Surrogate-model predictions for possibly hypothetical materials

ML-r2SCAN+U predicts that K₃MoO₅ (P4/nmm) has a max. atomic-sphere spin moment ms of 0.72 Bohr magnetons.

ML-r2SCAN shifted to the HSE06 gap gives YFeSeS (P3m1) a nc(589 nm) of 3.23.

ML-r²SCAN gives Sr4Rh5Si2 (P2/m) a vt of 2.31 km s⁻¹.

ML-r²SCAN gives La6Au5Zn (Immm) a resistivity–mean free path product along the best axis of 13.7 ×10⁻¹⁶ Ω m².